Properties predicted by machine learning (not simulated directly).

crystal  space group  system  functional  remark  result
ZnS₁₋ₓTeₓ (x = 0.0625)/Ge₁₋ₓSnₓ (x = 0.125), pseudomorphic on GaAs(110)  -  -  ML-HSE06 + SOC  this method failed a lab check  CBM of Ge₀.₈₇₅Sn₀.₁₂₅ relative to ZnS₀.₉₃₇₅Te₀.₀₆₂₅ -0.20 eV
ZnCeSbN  P4/nmm, no. 129  -  ML-r²SCAN  -  ΔEf -1.05 eV/atom
aluminum(111) coating on rock salt-type barium oxide (001)  -  -  ML-r2SCAN+rVV10 with HSE06 band edges  -  barrier height ΦBn 0.36 eV
Ni₃Nb₂Ge  P6₃/mmc, no. 194  -  ML-r²SCAN  -  shear elastic modulus 108 GPa
α-In₂Se₃ monolayer (octahedral indium down) on a cobalt(0001) electrode  -  -  ML-r2SCAN+rVV10  -  ideal work of separation (unrelaxed) 2.21 J m-2
niobium monoboride contact on beryllium telluride (110)  -  -  ML-r²SCAN  -  interfacial energy 1.71 J m-2
HfCu₂Sr₂S₅  C2/m, no. 12  -  ML-HSE  -  estimated band-gap energy 1.02 eV
LaAgSi₂O₆  C2/c, no. 15  (001) face, from the bulk band edges  ML-r²SCAN  -  ionization energy 5.89 eV
orthorhombic SrCaSn(101)/bcc vanadium(100) interface  -  -  ML-r2SCAN+rVV10  this method failed a lab check  work of separation per unit area 1.88 J m-2
Nb₆AsSeS₆  P6̄, no. 174  neutral S monovacancy (V_S), S-rich  ML-r²SCAN  -  E_f 3.48 eV
ZrPt₃ contact on AlGaSb₂(001)  -  -  ML-r²SCAN  -  interfacial energy 0.45 J m-2
orthorhombic scandium monogermanide (111)/C15 PrMg₂(110) interface  -  -  ML-r2SCAN+rVV10  this method failed a lab check  work of separation per unit area 1.93 J m-2
Zr2Sc2Si5W2  Pmn21  -  ML-r²SCAN  -  ωp 2.27 eV
MnGeO3  R-3  (0001) surface  ML-r2SCAN+U  -  ionization energy 4.35 eV
Fd-3m LaNi2(100) on P63mc GaN(10-10)  -  -  ML-r2SCAN+rVV10 with HSE06 band edges  this method failed a lab check  barrier height ΦBn 1.07 eV
IrBa₃  Cmcm, no. 63  (010) face  ML-RPBE  -  energy of hydrogen adsorption with the revised Perdew–Burke–Ernzerhof (RPBE) functional -0.47 eV
AlCd₂AgS₄  I4̄, no. 82  -  ML-r²SCAN  -  estimated band-gap energy 1.73 eV
BiRh₄Mg₅  P4/mmm, no. 123  -  ML-r²SCAN  -  bulk modulus B 90 GPa
Au₅Pd₆Ni  Immm, no. 71  -  ML-r²SCAN  -  estimated band-gap energy 0.00 eV
film of crystalline Hf₃TiN₄ on a-Al₂O₃, with 7 interfacial O atoms per nm²  -  -  ML-r²SCAN  a learned potential made the glass  work of separation W_sep without relaxation 4.54 J m-2
Cd0.375Mg0.625Te/CdTe on ZnTe(001)  -  -  ML-HSE06 + SOC  this method failed a lab check  CBM of CdTe relative to Cd₀.₃₇₅Mg₀.₆₂₅Te -0.56 eV
indium monoselenide monolayer on a lead(111) electrode  -  -  ML-r2SCAN+rVV10  -  ideal work of separation (unrelaxed) 0.35 J m-2
Zn₂CuYTe₄  P2₁/c, no. 14  temperature: 300  ML-r²SCAN  -  average lattice thermal conductivity κL at 300 K without isotope scattering (Boltzmann transport equation, r2SCAN) 1.12 W/(m K)
bct protactinium(101)/tetragonal niobium arsenide (001) interface  -  -  ML-r2SCAN+rVV10  this method failed a lab check  work of separation per unit area 4.09 J m-2
CuAu(101) coating on olivine-type magnesium orthosilicate (100)  -  -  ML-r2SCAN+rVV10 with HSE06 band edges  -  barrier height ΦBn 3.82 eV
IrFe₃Sr₂P₄  P4̄m2, no. 115  -  ML-r²SCAN  -  shear elastic modulus 51 GPa
cubic calcium oxide (100)/monoclinic tantalum pentoxide (111) interface  -  -  ML-r2SCAN+rVV10  this method failed a lab check  work of separation per unit area 1.13 J m-2
Mg₆Sb₂Te₃  I4̄m2, no. 119  -  ML-r2SCAN+rVV10  -  effective mass of electrons 0.276 m0
AlₓGa₁₋ₓSb (x = 0.1875)/indium arsenide, pseudomorphic on GaSb(001)  -  -  ML-HSE06 + SOC  this method failed a lab check  CBM of InAs relative to Al₀.₁₈₇₅Ga₀.₈₁₂₅Sb -1.04 eV
C₁₁H₁₃CuN₅O₄  P1̄, no. 2  (101̄) face  ML-r²SCAN  -  surface energy γ 0.11 J m-2
Al₄SnO₇  Pmn2₁, no. 31  Zn-for-Sn substitution (Zn_Sn), in the growth that favours it most  ML-r2SCAN with HSE06 band edges  further charges may be stable  formation energy (EF = Eg/2) 1.18 eV
amorphous Si60B35La5 oxynitride with 23% N  -  -  ML-r²SCAN  a learned potential made the glass  zero-frequency dielectric constant 5.34